Sb–Se glass (54 at.% Sb and 46 at.% Se)
functional: ML-r2SCAN+D3
remark: a learned potential made the glass
energy of formation per atom: -0.11 eV/atom

GeSe glass (atomic ratio Ge:Se = 10:90)
functional: ML-r2SCAN+D3
remark: a learned potential made the glass
energy of formation per atom: 0.01 eV/atom

amorphous As48Ge17Se35
functional: ML-r2SCAN+D3
remark: a learned potential made the glass
energy of formation per atom: -0.01 eV/atom

Si–B–Te–S glass (10 at.% Si, 31 at.% B, 15 at.% Te and 44 at.% S)
functional: ML-r2SCAN+D3
remark: a learned potential made the glass
energy of formation per atom: -0.57 eV/atom

amorphous Si64La21Ti8Mg7 oxide
functional: ML-r2SCAN
remark: a learned potential made the glass
energy of formation per atom: -3.11 eV/atom

tantalum yttrium oxide glass (Y/(Ta+Y) = 0.1)
functional: ML-r2SCAN
remark: a learned potential made the glass
energy of formation per atom: -2.88 eV/atom

As–Sb–S glass (15 at.% As, 6 at.% Sb and 79 at.% S)
functional: ML-r2SCAN+D3
remark: a learned potential made the glass
energy of formation per atom: 0.01 eV/atom

Si–Sb–Te–Se glass (17 at.% Si, 5 at.% Sb, 22 at.% Te and 56 at.% Se)
functional: ML-r2SCAN+D3
remark: a learned potential made the glass
energy of formation per atom: -0.18 eV/atom

Si-Sr-O-N glass (cation ratio Si:Sr = 88:12, N/(N+O) = 0.22)
functional: ML-r2SCAN
remark: a learned potential made the glass
energy of formation per atom: -2.49 eV/atom

amorphous Si44Y45Al11 oxynitride with 10% N
functional: ML-r2SCAN
remark: a learned potential made the glass
energy of formation per atom: -3.16 eV/atom

amorphous Sb67Ta27Sc6 oxide
functional: ML-r2SCAN
remark: a learned potential made the glass
energy of formation per atom: -2.13 eV/atom

Ge–As–Te glass (7 at.% Ge, 20 at.% As and 73 at.% Te)
functional: ML-r2SCAN+D3
remark: a learned potential made the glass
energy of formation per atom: 0.11 eV/atom

Si–As–Te glass (49 at.% Si, 15 at.% As and 36 at.% Te)
functional: ML-r2SCAN+D3
remark: a learned potential made the glass
energy of formation per atom: 0.00 eV/atom

Ge–Sb–Te glass (31 at.% Ge, 21 at.% Sb and 48 at.% Te)
functional: ML-r2SCAN+D3
remark: a learned potential made the glass
energy of formation per atom: 0.05 eV/atom

SiTaAlOx glass (Si:Ta:Al = 34:34:32)
functional: ML-r2SCAN
remark: a learned potential made the glass
energy of formation per atom: -2.97 eV/atom

Ge–As–Te–Se glass (43 at.% Ge, 21 at.% As, 14 at.% Te and 22 at.% Se)
functional: ML-r2SCAN+D3
remark: a learned potential made the glass
energy of formation per atom: 0.01 eV/atom

Si-Al-O-N glass (cation ratio Si:Al = 92:8, N/(N+O) = 0.37)
functional: ML-r2SCAN
remark: a learned potential made the glass
energy of formation per atom: -2.13 eV/atom

Si-Al-La-O-N glass (cation ratio Si:Al:La = 53:34:13, N/(N+O) = 0.16)
functional: ML-r2SCAN
remark: a learned potential made the glass
energy of formation per atom: -2.76 eV/atom

Ge-Ta-O-N glass (cation ratio Ge:Ta = 67:33, N/(N+O) = 0.14)
functional: ML-r2SCAN
remark: a learned potential made the glass
energy of formation per atom: -2.15 eV/atom

silicon titanium oxide glass (Si0.55Ti0.45O2)
functional: ML-r2SCAN
remark: a learned potential made the glass
energy of formation per atom: -2.94 eV/atom

AlMgOx glass (Al:Mg = 74:26)
functional: ML-r2SCAN
remark: a learned potential made the glass
energy of formation per atom: -3.05 eV/atom

amorphous As89Ta11 oxide
functional: ML-r2SCAN
remark: a learned potential made the glass
energy of formation per atom: -1.93 eV/atom

amorphous Si23Se52Te25
functional: ML-r2SCAN+D3
remark: a learned potential made the glass
energy of formation per atom: -0.21 eV/atom

amorphous Se74Y26 oxide
functional: ML-r2SCAN
remark: a learned potential made the glass
energy of formation per atom: -1.99 eV/atom